amorphous SiC0.099 (ρ = 2.270 g/cm³) / ML-r2SCAN+rVV10 (remark: a learned potential made the glass) / energy of formation: 0.29 eV per atom
amorphous ZrHfAl (atomic ratio Zr:Hf:Al = 53:39:8) / ML-r2SCAN (remark: a learned potential made the glass) / energy of formation: 0.04 eV per atom
amorphous Si74Y26 oxynitride with 12% N / ML-r2SCAN+rVV10 (remark: a learned potential made the glass) / energy of formation: -2.94 eV per atom
amorphous Y–La–Si–O–N (29.6 at.% Y, 11.3 at.% La, 2.6 at.% Si, 36.1 at.% O and 20.3 at.% N) / ML-r2SCAN+rVV10 (remark: a learned potential made the glass) / energy of formation: -2.91 eV per atom
amorphous Si26.9Zr4.7Al2O66.3 / ML-r2SCAN+rVV10 (remark: a learned potential made the glass) / energy of formation: -3.06 eV per atom
amorphous PN (atomic ratio P:N = 18:82) / ML-r2SCAN (remark: a learned potential made the glass) / energy of formation: -0.39 eV per atom
amorphous Si49Ge27Sr24 oxide / ML-r2SCAN+rVV10 (remark: a learned potential made the glass) / energy of formation: -2.72 eV per atom
amorphous In28.4W4.5Ga4.5O62.7 / ML-r2SCAN+rVV10 (remark: a learned potential made the glass) / energy of formation: -1.88 eV per atom